Estimates, from a fitted model

ML-estimated E_g [electron-volts]
BiO3Zn is 1.82
Co2FeNbO6 is 1.73
DyHoO3 is 5.62
AgEuSiO4 is 3.07
EuZrSe2.76Te0.24 is 0.80
CeSbO4 is 3.03
RbCr(SeO3)2 is 3.03
AgCl6Cs2Ge is 2.84
CsGa is 1.03
Al2SeSi is 1.80
Zn0.02Cu0.98NiP2O7 is 2.94
CsS12Sc5Zn4 is 2.26
I4Os is 0.88
Sr0.06Eu0.94LiPSe4 (Ama2) is 2.03
HgSeS3 is 2.07
Te0.75Se0.25 is 0.66